Q: What does ML-HSE06+D3 give for CdCuLiSiSe₄ (space group I4̄)?
A: The predicted energy band gap is 2.19 eV.

Task: estimate the ML-HSE06 result for Gd4Sn2GeH4Br4 (space group P1).
Answer: predicted energy band gap 0.88 eV

Q: What does ML-HSE06 give for V10S19 (space group Pmc21)?
A: The predicted energy band gap is 0.11 eV.

Q: What does ML-HSE06 give for Ti11WN16 (space group P-4)?
A: The predicted energy band gap is 0.00 eV.

Q: What does ML-HSE06+D3 give for TiAuPS₅ (space group P1̄)?
A: The predicted energy band gap is 1.55 eV.

Q: What does ML-HSE06 give for Au₇Li₂S (space group P4̄m2)?
A: The predicted energy band gap is 0.00 eV.

Q: What does ML-HSE06 give for Na₂LaMoO₈P (space group Ibca)?
A: The predicted energy band gap is 5.86 eV.

Task: estimate the ML-HSE06 result for MnGa2F6 (space group Imma).
Answer: predicted energy band gap 4.60 eV

Task: estimate the ML-HSE06 result for NaLaAuBi (space group F-43m).
Answer: predicted energy band gap 0.47 eV

Q: What does ML-HSE06 give for Sn4MoHfO9 (space group I-4)?
A: The predicted energy band gap is 2.29 eV.

Task: estimate the ML-HSE06 result for Pb₃Sn₆V₂CaO₂₄ (space group P1̄).
Answer: predicted energy band gap 2.34 eV

Q: What does ML-HSE06 give for Mg₄NaP₃ (space group R3̄m)?
A: The predicted energy band gap is 2.01 eV.